Mg4CdNi4HgTe10 (P1, no. 1), (101) facet, from the bulk band edges
functional: ML-r2SCAN+rVV10
E_vac − E_VBM: 5.23 eV

NaHF2 (I4/mcm, no. 140), (112) facet, from the bulk band edges
functional: ML-HSE06 hybrid DFT
E_vac − E_VBM: 10.01 eV

LuAsO4 (I41/a), (001) surface, from the bulk band edges
functional: ML-HSE06 hybrid DFT
E_vac − E_VBM: 8.94 eV

Ba2ZnAs2 (Ibam), (010) surface, from the bulk band edges
functional: ML-r2SCAN+rVV10
E_vac − E_VBM: 2.86 eV

lithium cadmium fluoride Li2CdF4 (P2_1/c, no. 14), (11-1) facet, from the bulk band edges
functional: ML-r2SCAN meta-GGA
E_vac − E_VBM: 8.28 eV

As2S6O21 (P-1, no. 2), (001) facet, from the bulk band edges
functional: ML-r2SCAN+rVV10
E_vac − E_VBM: 8.98 eV

RbIn4GaCuBr9 (Cmc2_1, no. 36), (100) facet, from the bulk band edges
functional: ML-HSE06 hybrid DFT
E_vac − E_VBM: 5.74 eV

Ca4Te3Se (Cmmm, no. 65), (001) facet, from the bulk band edges
functional: ML-HSE06 hybrid DFT
E_vac − E_VBM: 5.00 eV

Co2IO6 (P2/m, no. 10), (100) facet, from the bulk band edges
functional: ML-r2SCAN meta-GGA
E_vac − E_VBM: 7.11 eV

C5H3BrN2S (P2_1/c, no. 14), (100) facet, from the bulk band edges
functional: ML-r2SCAN meta-GGA
E_vac − E_VBM: 5.60 eV

W18ReS35 (P3m1), (01-12) surface, from the bulk band edges
functional: ML-r2SCAN+rVV10
E_vac − E_VBM: 5.11 eV

barium magnesium sulfide Ba4MgS5 (R-3m, no. 166), (10-17) facet, from the bulk band edges
functional: ML-r2SCAN+rVV10
E_vac − E_VBM: 4.45 eV

magnesium aluminum fluoride MgAlF5 (Pm, no. 6), (11-2) facet, from the bulk band edges
functional: ML-HSE06 hybrid DFT
E_vac − E_VBM: 11.55 eV

samarium bismuth sulfide SmBi3S6 (P2_1/m, no. 11), (001) facet, from the bulk band edges
functional: ML-r2SCAN meta-GGA
remark: 4f levels left out
E_vac − E_VBM: 5.84 eV

Sr3NiMoO6 (C2/c), (010) surface, from the bulk band edges
functional: ML-HSE06 hybrid DFT
E_vac − E_VBM: 2.55 eV

calcium zinc selenide CaZnSe2 (I-42d, no. 122), (102) facet, from the bulk band edges
functional: ML-HSE06 hybrid DFT
E_vac − E_VBM: 5.91 eV

PbCdGeO5 (C2/c), (11-1) surface, from the bulk band edges
functional: ML-HSE06 hybrid DFT
E_vac − E_VBM: 7.97 eV

CuNi2IrPb2F18 (Pm, no. 6), (12-1) facet, from the bulk band edges
functional: ML-r2SCAN+U
E_vac − E_VBM: 8.10 eV

bismuth vanadium oxide BiV5O10 (P1, no. 1), (1-10) facet, from the bulk band edges
functional: ML-r2SCAN+U
E_vac − E_VBM: 4.74 eV

Mg4TeSe2S (I-42m, no. 121), (102) facet, from the bulk band edges
functional: ML-r2SCAN+rVV10
E_vac − E_VBM: 6.26 eV

C12H23BrO3 (P-3m1, no. 164), (10-12) facet, from the bulk band edges
functional: ML-HSE06 hybrid DFT
E_vac − E_VBM: 6.27 eV

strontium manganese sulfide Sr2MnS3 (Pmn2_1, no. 31), (110) facet, from the bulk band edges
functional: ML-r2SCAN meta-GGA
E_vac − E_VBM: 4.66 eV

Zn8Te7Se (P-42m, no. 111), (101) facet, from the bulk band edges
functional: ML-HSE06 hybrid DFT
E_vac − E_VBM: 5.74 eV

C18H18O5 (C2, no. 5), (100) facet, from the bulk band edges
functional: ML-r2SCAN meta-GGA
E_vac − E_VBM: 5.23 eV

bismuth scandium gallium oxide Bi2ScGaO6 (P2_1/c, no. 14), (012) facet, from the bulk band edges
functional: ML-HSE06 hybrid DFT
E_vac − E_VBM: 6.21 eV

RbNaLa4Sb2O12 (P2_1, no. 4), (201) facet, from the bulk band edges
functional: ML-r2SCAN meta-GGA
E_vac − E_VBM: 5.49 eV

Ca3In2(PO4)4 (P21/c), (010) surface, from the bulk band edges
functional: ML-r2SCAN meta-GGA
E_vac − E_VBM: 7.72 eV

AgZr2(PO4)3 (R-3c, no. 167), (01-12) facet, from the bulk band edges
functional: ML-r2SCAN meta-GGA
E_vac − E_VBM: 7.73 eV

yttrium chromium niobium oxide YCrNbO7 (P2_1/c, no. 14), (001) facet, from the bulk band edges
functional: ML-r2SCAN+U
E_vac − E_VBM: 8.70 eV

lanthanum copper sulfide La2CuS4 (P2_1/c, no. 14), (001) facet, from the bulk band edges
functional: ML-HSE06 hybrid DFT
E_vac − E_VBM: 5.30 eV

Co2TaAsO6 (R-3, no. 148), (21-31) facet, from the bulk band edges
functional: ML-HSE06 hybrid DFT
E_vac − E_VBM: 6.66 eV

PmP2O6Br (P2/c, no. 13), (110) facet, from the bulk band edges
functional: ML-HSE06 hybrid DFT
remark: 4f levels left out
E_vac − E_VBM: 8.75 eV